Rough figures, taken from calculations and perturbed at random

1. monoclinic HfO2, copper interstitial migration, q = +1: approximate HSE06 hybrid DFT E_mig within the (1 0 0) plane 1.96 eV
2. alpha-quartz SiO2 (space group P3221), Ga on Si's site next to Ge on Si's site: approximate HSE06 hybrid DFT Eb (Ga_Si⁻ + Ge_Si⁰ → (Ga_Si–Ge_Si)⁻, energy cost of separating the pair) 0.16 eV
3. rutile TiO2 (space group P42/mnm), vacancy of O next to a vacancy of O: approximate HSE06 hybrid DFT (remark: sensitive to the host's soft mode) Eb (neutral defects, energy cost of separating the pair) -0.15 eV
4. α-quartz GeO2, phosphorus-yttrium pair (PGe–YGe): approximate HSE06 hybrid DFT (remark: the host may rearrange around P_Ge(-1); Y_Ge can rearrange into a lower defect) Eb (n-type limit, EF = Ec, energy cost of separating the pair) 0.97 eV
5. 4H-SiC (space group P6_3mc), arsenic-oxygen pair (AsSi–OC): approximate HSE06 hybrid DFT Eb (As_Si⁺ + O_C⁰ → (As_Si–O_C)⁺, energy cost of separating the pair) 2.35 eV
6. GaAs (gallium arsenide), tellurium-tellurium pair (TeAs–TeAs): approximate HSE06 hybrid DFT Eb (Te_As⁺ + Te_As⁺ → (Te_As–Te_As)²⁺, energy cost of separating the pair) -0.6 eV
7. CuAu-I ordered InGaAs2 (space group P-4m2), Ga vacancy, an ordered alloy: approximate HSE06 hybrid DFT (remark: v_Ga can rearrange into a lower defect) (2-/3-) charge transition level above the VBM 0.34 eV
8. Si, vacancy-oxygen pair (V_Si–O_i): approximate HSE06 hybrid DFT (+/0) charge transition level above the VBM 0.08 eV
9. cubic diamond (C), carbon-hydrogen pair (C_i–H_i): approximate HSE06 hybrid DFT (0/-) charge transition level above the VBM 4.19 eV
10. ZnO (zinc oxide), phosphorus interstitial migration, q = +5: approximate r2SCAN meta-GGA (remark: r2SCAN's barrier changed by +0.45 eV from the smaller supercell to the larger, so it may not be converged in the cell's size; In r2SCAN another form that isn't compact lies up to 0.2 eV below the one that the barrier counts from) migration barrier for 3D diffusion 2.62 eV
11. bixbyite In2O3, fluorine–vacancy pair moving on the oxygen sublattice, q = +3: approximate HSE06 hybrid DFT (remark: The guest and the vacancy have formal charges of one sign, so they may repel, and be kept together only by the definition) migration barrier for 3D diffusion 1.23 eV
12. tetragonal TiSrO3, sodium-hydrogen pair (Na_Sr–H_i): approximate HSE06 hybrid DFT (remark: sensitive to the host's soft mode; the perfect host can distort, which the reference lacks) Eb (n-type limit, EF = Ec, energy cost of separating the pair) 0.29 eV
13. GaN (gallium nitride), hafnium interstitial migration, q = +4: approximate r2SCAN meta-GGA (remark: In r2SCAN a form with the displaced host atom further from the guest, or the host further rearranged, lies up to 0.2 eV below the lowest compact form) E_mig within the (0 0 1) plane 1.56 eV
14. Rh, molybdenum–vacancy pair moving on the rhodium sublattice: approximate r2SCAN meta-GGA migration barrier for 3D diffusion 2.48 eV
15. HfZrO4 (space group Pc), Sc on Hf's site next to Sc on Hf's site, an ordered alloy: approximate HSE06 hybrid DFT (remark: the host may rearrange around Sc_Hf–Sc_Hf(+1); the host may rearrange around Sc_Hf(+1)) Eb (Fermi level at the host's own trapped hole's level, energy cost of separating the pair) 0.95 eV
16. beta-Si3N4 (space group P63/m), O on N's site next to interstitial H: approximate HSE06 hybrid DFT (remark: the host may rearrange around O_N–H_i(-4); some electrons of O_N–H_i(-4) may be the host's own; O_N–H_i(-4) may not be converged; the host may rearrange around O_N(-3); some electrons of O_N(-3) may be the host's own) Eb (O_N³⁻ + H_i⁻ → (O_N–H_i)⁴⁻, energy cost of separating the pair) -0.97 eV
17. Ge, nitrogen–vacancy pair moving on the germanium sublattice, q = -1: approximate HSE06 hybrid DFT (remark: At the lowest form or the saddle a carrier is only weakly bound, and spreads over much of the supercell) migration barrier for 3D diffusion 2.54 eV
18. β-Ga2O3, carbon-gallium pair (C_O–Ga_i): approximate HSE06 hybrid DFT (remark: C_O–Ga_i(+6) may not be converged) (6+/3+) charge transition level above the VBM 1.73 eV
19. Cu2O (space group Pn-3m), Na on Cu's site next to interstitial H: approximate HSE06 hybrid DFT (+/0) charge transition level above the VBM 1.25 eV
20. GaP (gallium phosphide), cadmium-oxygen pair (CdGa–OP): approximate HSE06 hybrid DFT Eb (Cd_Ga⁻ + O_P⁻ → (Cd_Ga–O_P)²⁻, energy cost of separating the pair) 0.51 eV
21. HfSiO4 (space group I41/amd), F on O's site next to a vacancy of Hf: approximate HSE06 hybrid DFT (remark: F_O–v_Hf(-5) has rearranged away from the named sites; the host may rearrange around F_O–v_Hf(-5); F_O–v_Hf(-5) may not be converged; the host may rearrange around F_O(-1); v_Hf(-4) may not be converged) Eb (n-type limit, EF = Ec, energy cost of separating the pair) -0.09 eV
22. c-BN, carbon-hydrogen pair (C_B–H_i): approximate HSE06 hybrid DFT (2+/+) charge transition level above the VBM 1.59 eV
23. bixbyite Y2O3, calcium-vacancy pair (CaY–VY): approximate HSE06 hybrid DFT (remark: the host may rearrange around Ca_Y–v_Y(-1)) (-/3-) charge transition level above the VBM 2 eV
24. monoclinic ZrO2 (space group P2_1/c), gallium-silicon pair (GaZr–SiZr): approximate HSE06 hybrid DFT (remark: some electrons of Ga_Zr–Si_Zr(-3) may be the host's own; the host may rearrange around Ga_Zr–Si_Zr(-3)) (-/3-) charge transition level above the VBM 5.49 eV
25. rhombohedral perovskite AlLaO3, silicon-vacancy pair (SiAl–VAl): approximate HSE06 hybrid DFT (remark: the host may rearrange around Si_Al–v_Al(+1)) (+/2-) charge transition level above the VBM 0.42 eV
26. MgO (space group Fm-3m), interstitial H next to interstitial H: approximate HSE06 hybrid DFT Eb (H_i⁻ + H_i⁺ → (H_i–H_i)⁰, energy cost of separating the pair) 2.6 eV
27. InGaZnO4 (indium gallium zinc oxide) (space group P2/m), zinc-vacancy pair (ZnGa–VO), ordered alloy: approximate HSE06 hybrid DFT (+/-) charge transition level above the VBM 2.77 eV
28. Si2N2O (space group Cmc21), vacancy of O next to a vacancy of Si: approximate HSE06 hybrid DFT (remark: v_O–v_Si(-3) may not be converged; v_O–v_Si(-4) may not be converged) (3-/4-) charge transition level above the VBM 5.55 eV
29. ZrSiO4 (space group I4_1/amd), oxygen–silicon divacancy (VO–VSi): approximate HSE06 hybrid DFT (remark: v_O–v_Si can rearrange into a lower defect; v_Si can rearrange into a lower defect) Eb (V_O²⁺ + V_Si⁴⁻ → (V_O–V_Si)²⁻, energy cost of separating the pair) 5.28 eV
30. CdTe (cadmium telluride), hydrogen-hydrogen pair (H_i–H_i): approximate HSE06 hybrid DFT Eb (neutral defects, energy cost of separating the pair) 3.28 eV